Machine-learning estimates, not calculations

a Ti2AlN (0001) [P63/mmc]/KErTe2 (10-14) [R-3m] stack was studied in ML-estimated r2SCAN+rVV10 (remark: this method failed a lab check: work of separation), where its ideal work of separation equals 1.67 J/m².

Within ML-estimated r2SCAN+rVV10, Pm-3m TiIr3(111) on Fm-3m RbF(100) (remark: this method failed a lab check: work of separation) is found to have an ideal work of separation of 0.6 J/m².

a Pa (101) [I4/mmm]/KH (100) [Fm-3m] stack was studied in ML-estimated r2SCAN+rVV10 (remark: this method failed a lab check: work of separation), where its ideal work of separation equals 0.91 J/m².

Within ML-estimated r2SCAN+rVV10, Fm-3m Au(100) on P-4m2 CdZnTe2(100) [zincblende (110)] (remark: this method failed a lab check: work of separation) is found to have an ideal work of separation of 1.08 J/m².

Within ML-estimated r2SCAN+rVV10, P63/mmc InSe(0001) on R-3m CdCl2(0001) is found to have an ideal work of separation of 0.23 J/m².

BiOCl (001) with a NiAl (110) overlayer was studied in ML-estimated r2SCAN+rVV10 (remark: this method failed a lab check: a work of adhesion's change between two substrates), where its ideal work of separation equals 0.28 J/m².

a RuO2 (100) [P42/mnm]/CoSb3 (110) [Im-3] stack was studied in ML-estimated r2SCAN+rVV10 (remark: this method failed a lab check: work of separation), where its ideal work of separation equals 1.88 J/m².

a Nb2C (100) [Pnma]/SrSn (001) [Cmcm] stack was studied in ML-estimated r2SCAN+rVV10, where its ideal work of separation equals 2.03 J/m².